{"formula": "Ca2Bi2Se5", "sg": "P-3m1", "case": "Fe on Ca's site", "xc": "ML-r2SCAN+rVV10 with HSE06 band edges", "remark": "further charges may be stable", "(+1/0) donor level above the valence band [eV]": 0.40}
{"formula": "orthorhombic Ru-Ga compound RuGa", "sg": "Pmn21", "case": "300 K", "xc": "ML-DFT (r2SCAN)", "kL (no isotope scattering) [W/(m K)]": 7.1}
{"formula": "monoclinic yttrium sulfide (Y2S3)", "sg": "C2/m", "case": "interstitial S", "xc": "ML-DD-RSH-CAM", "remark": "further charges may be stable", "(+1/0) donor level above the valence band [eV]": 0.74}
{"formula": "Zr0.52Ga0.48O0.704N0.704 glass", "xc": "ML-DFT (r2SCAN)", "remark": "a learned potential made the glass", "static relative permittivity εr": 21.8}
{"formula": "orthorhombic Sc-Zn-Al compound Sc2ZnAl3", "sg": "Pmm2", "xc": "ML-DFT (r2SCAN)", "heat of formation [eV atom⁻¹]": -0.49}
{"formula": "Ti2Ga/AlGaSb2(110) metal-semiconductor junction", "xc": "ML-r2SCAN with HSE06 band edges", "remark": "this method failed a lab check", "Schottky barrier Φn [eV]": 0.36}
{"formula": "PbTiO3–PbHf0.5Ti0.5O3 heterointerface on a (001) NaTa0.5Sb0.5O3 substrate", "xc": "an ML model of a dielectric-dependent hybrid + spin-orbit coupling", "remark": "this method failed a lab check", "valence band offset (PbTiO3 relative to PbHf0.5Ti0.5O3) [eV]": 0.13}
{"formula": "tetragonal hafnium manganese antimonide (Hf4MnSb2)", "sg": "I4/mcm", "xc": "ML-DFT (r2SCAN)", "estimated bandgap [eV]": 0.00}